Task: estimate the ML-DFT (r2SCAN) result for NaSb₂O₈P (P2₁2₁2₁).
Answer: m_h 8.3 m0

Q: What does ML-r2SCAN+rVV10 give for CsTlO (C2/m)?
A: The enthalpy of formation is -1.14 eV per atom.

Q: What does ML-r2SCAN+rVV10 with HSE06 band edges give for a Nb₂Se(001) (C2/m) contact on K₂FeO₂(001) (I4/mmm) (remark: this method failed a lab check)?
A: The n-type barrier height is 2.12 eV.

Task: estimate the ML-r2SCAN+rVV10 result for the graphite/BiOBr monolayer contact.
Answer: rigid work of separation 0.26 J/m2

Q: What does ML-r2SCAN+rVV10 with HSE06 band edges give for the MgCO₃(101̄4) (calcite structure)–Ni(111) interface?
A: The n-type barrier height is 2.74 eV.

Q: What does ML-r2SCAN+rVV10 give for RbTcO4 (Pnma)?
A: The enthalpy of formation is -1.87 eV per atom.

Task: estimate the ML-DFT (r2SCAN) result for AuIrCuGaSr (I4/mmm).
Answer: ħω_p (r²SCAN) 3.82 eV

Task: estimate the ML-DFT (r2SCAN) result for Y₅ScAs₆ (C2/m).
Answer: elastic shear modulus 57 GPa

Q: What does ML-PBEsol + SOC give for Co₂SbAs (Pmmn)?
A: The intrinsic resistivity at 300 K is 22.8 uOhm cm.

Task: estimate the ML-r2SCAN with HSE06 band edges result for O on the As site in Ra₃GaO₃As (P6₃/mmc) (remark: further charges may be stable).
Answer: (+/0) level relative to the valence band maximum 1.03 eV

Q: What does ML-r2SCAN+rVV10 give for TcCe₂Fr₂Se₂Br₈ (Fm3̄m)?
A: The m_h is 7.4 m0.

Task: estimate the ML model of the study of a defect (r2SCAN+rVV10, against HSE06's band edges, with one trapped carrier's self-interaction removed) result for a K-for-Ba substitution in TiHfPt₂Ba₄O₁₂ (P6₃mc) (remark: further charges may be stable).
Answer: defect formation energy E_f (E_F at midgap, most favorable chemical potentials) -0.52 eV

Task: estimate the ML-DFT (r2SCAN) result for In₂RhCo (Pmma).
Answer: bare plasma frequency ω_pl 3.64 eV

Q: What does ML-r2SCAN+U+rVV10 give for Cr4Ga3Ag8SbO16 (P2/m)?
A: The bulk modulus K is 158 GPa.

Task: estimate the ML-DFT (r2SCAN) result for the (111) PtAl surface (I4₁/amd).
Answer: surface energy σ 1.58 J/m2

Q: What does ML-r2SCAN+rVV10 give for the RbGeI₃(110) (Pm3̄m)/Cu₃VS₄(110) (P4̄3m) interface (remark: this method failed a lab check)?
A: The ideal work of separation is 0.47 J/m2.